Pb₅ZnAl₆S₁₅ in Ama2 by ML-r²SCAN + spin-orbit coupling -> Eg (r2SCAN+SOC) 2.25 eV